Neural-network predictions for possibly hypothetical materials (not first-principles results):

Formula; Symmetry; Method; Static dielectric constant κ
orthorhombic CuBaSbSe2S; Cmcm, no. 63; ML-r²SCAN; 70
triclinic Sn5Zr5Ge5Te12O18; P-1, no. 2; ML-r2SCAN+U and HSE06; 16
tetragonal MnBeO2; I-42d, no. 122; ML-r2SCAN+U and HSE06; 8
InHgGeO4; Pc; ML-r2SCAN+U and HSE06; 12
monoclinic WCdLaNaO6; P2_1/c, no. 14; ML-r2SCAN+U and HSE06; 25
monoclinic Ba2Sc2B4O11; C2/c, no. 15; ML-r²SCAN; 12
orthorhombic WZn3N4; Pmn2_1, no. 31; ML-r²SCAN; 12
Cs2BaAs2O7; C2/c; ML-r²SCAN; 9